At the ML-r2SCAN with HSE06 band edges level, YS on Si(001), with segregated Sb (remark: this method failed a lab check) shows a φ_Bn of 0.47 eV.
According to ML-r²SCAN, Pb₇Os₂O₆ (space group C2/m) has an electrical resistivity at 300 K of 108 μΩ-cm.
According to ML-HSE06+SOC, In0.1875Ga0.8125As0.1875Sb0.8125/In0.875Ga0.125As0.1875P0.8125 on GaAs(001) (remark: this method failed a lab check) has a CBM of the second layer relative to the first layer of -0.23 eV.
According to ML-r²SCAN, Mo alloyed with Cd (T = 800 K) has a segregation free energy at grain boundaries (ΔF_seg) of -0.98 eV.
At the ML-r2SCAN with hybrid band edges level, an a-SrO₀.₆₁N₀.₂₆/GaN gate stack (remark: a learned potential made the glass; this method failed a lab check) shows an electron injection barrier of 0.05 eV.
At the ML-r2SCAN with HSE06's shift level, non-crystalline niobium silicon boron aluminum oxide (Nb₀.₄₁Si₀.₃₃B₀.₁₈Al₀.₀₈O₂.₀₇₅) (remark: a learned potential made the glass; this method failed a lab check) shows a predicted optical band gap E_g from the Tauc plot of 4.53 eV.
At the ML-r²SCAN level, RhMnNi₂ (space group P6₃/mmc) shows a ΔE_f of -0.15 eV per atom.
At the ML-r²SCAN level, Y₄CuLu₂O₁₀ (space group P1) shows an effective mass of electrons of 16.9 m0.
According to ML-r²SCAN, Sn₂TiO₆ (space group P-31m) (temperature: 300) has a κ_L (avg., isotopically pure, 300 K, r2SCAN-BTE) of 13.3 W m-1 K-1.
According to ML-r2SCAN+rVV10, MgBi2O4 (space group Pnma) has an effective hole mass of 1.89 m0.
At the ML-r²SCAN level, RhNi₂CuCr₂Sr (space group P4/nmm) shows a plasma frequency of 2.67 eV.
At the ML-r²SCAN level, a neutral oxygen vacancy in Cr₃Al₁₃Ti₁₀Mg₄O₄₈ (space group I-42m) (O-rich) shows a defect formation enthalpy ΔH_f of 5.53 eV.
At the ML-r²SCAN level, a (10-1) slab of Ti₄InN (space group C2/c) shows a work function Φ of 3.74 eV.
According to ML-r²SCAN, Li₂₈GdCo₃H₂₈Rh₇ (space group Cmce) has a plasma frequency of 1.85 eV.
According to ML-HSE, MoW₁₁O₃₆ (space group Pmmm) has an ε_∞ of 5.84.
At the ML-r2SCAN+rVV10 level, P42/mnm RuO2(100) on P63mc AlN(0001)A (remark: this method failed a lab check) shows an interface separation energy of 3.85 J/m².
According to ML-r²SCAN, WMg₂O₅ (space group C2/c) has an ε_∞ of 4.08.
According to ML-r²SCAN, GaMgAs (space group P-42₁m) has an electrical resistivity at 300 K of 57 μΩ-cm.
According to ML-r2SCAN+rVV10, TaAg₂Se₄ (space group P-42m) has a ΔE_f of -0.39 eV per atom.
At the ML-r²SCAN level, amorphous Te82Y18 oxynitride with 26% N (remark: a learned potential made the glass) shows a formation energy of -1.45 eV per atom.
At the ML-r2SCAN+rVV10 level, non-crystalline (Si₀.₇₅Sn₀.₂₅)O₂ (remark: a learned potential made the glass) shows a Young's modulus of 68 GPa.
At the ML-r2SCAN and r2SCAN+rVV10 level, thallium bismuth sulfide (space group I4₁22) shows an ε_s of 60.1.
According to ML-r2SCAN+rVV10, Sr₉Si₇Hg₇GeS₃₂ (space group Ama2) has a bulk modulus of 43.9 GPa.
According to ML-r²SCAN, a (10-11) slab of V₂PdO₆ (space group P-31m) has a γ_surf of 0.58 J/m².